These calculated values have been blurred a little, so none is exact

Compound; Symmetry; System; Method; Remark; Result
monoclinic HfO2; P21/c; Sc on Hf's site next to Ti on Hf's site; approximate HSE06; the host may rearrange around Sc_Hf(+1); binding energy (positive if they attract) (Sc_Hf(+1) + Ti_Hf(+1) → Sc_Hf–Ti_Hf(+2)) -0.09 eV
alpha-GaN; -; nearest-neighbor pair of a missing Ga atom and C at a Ga site; approximate HSE06; -; binding energy (Fermi level at the valence band's top) 0.88 eV
θ-Al2O3; C2/m; substitutional Mg on the Al sublattice next to Mg in place of one Al atom; approximate HSE06; -; fixed-charge binding energy for Mg_Al(0) + Mg_Al(+1) → Mg_Al–Mg_Al(+1) 0.26 eV
α-quartz SiO2; -; Mg_Si-K_i pair; approximate HSE06; -; fixed-charge binding energy for Mg_Si(-2) + K_i(+1) → Mg_Si–K_i(-1) 2.48 eV
rutile TiO2; -; complex of a single Al atom replacing Ti and a single O vacancy at nearest-neighbour separation; approximate HSE06; sensitive to the host's soft mode; binding energy with pair and constituents neutral 2.37 eV
β-Si3N4; -; complex of the Mg-on-Si substitution and the Mg_Si substitutional defect at nearest-neighbour separation; approximate HSE06; -; binding energy (positive if they attract) (Mg_Si(-2) + Mg_Si(-1) → Mg_Si–Mg_Si(-3)) -0.59 eV
InGaZnO4; P2/m; N_O-Si_Ga pair, an ordered alloy; approximate HSE06; -; neutral-state association energy 1.3 eV
wurtzite AlN; -; substitutional Ca on the Al site immediately neighbouring a single Y atom replacing Al; approximate HSE06; -; binding energy when E_F lies at the valence band's top -0.15 eV